A fitted model's guesses (not first-principles results).

compound & space group & case & method & result \\
\hline
MgDy$_2$SiO$_6$ & Cm & - & ML-PBE0 & high-frequency dielectric constant ε$_∞$ 3.21 \\
Ni$_3$Li$_4$Ge$_3$Sb$_2$O$_{16}$ & Cm & - & ML-HSE06, on the structure from r2SCAN+U & high-frequency dielectric constant ε$_∞$ 3.56 \\
BiFeO3 & Pnma & neutral O vacancy, O-rich & ML-r2SCAN+U & ΔE$_f$ 3.65 eV \\
Al$_3$AcCaO$_7$(001) & P2$_1$ & - & ML-DFT (r2SCAN) & valence band maximum below the vacuum level 5.78 eV \\